Formula  Symmetry  Method  Static ε$_{r}$
ZnF$_{2}$  Pbca, No. 61  ML-r2SCAN and HSE06  8.1
Ca$_{4}$ZnCu$_{8}$B$_{2}$O$_{16}$  C2/m, No. 12  ML-PBEsol+U  13.9
TlCdB$_{5}$O$_{10}$  P-1, No. 2  ML-r2SCAN+U, with HSE06's ε∞  8.4
Ag$_{2}$PbSO$_{6}$  R3m, No. 160  ML-r²SCAN  16.4
Sr$_{3}$ScInSb$_{4}$  Cmcm, No. 63  ML-r²SCAN  18.6
ScSbO$_{3}$  C2/c, No. 15  ML-r²SCAN  18.7
Ag$_{2}$Ga$_{2}$Se$_{3}$S  C2, No. 5  ML-r2SCAN and r2SCAN+rVV10  10.1
ZnTiO3  P1  ML-r²SCAN  26.3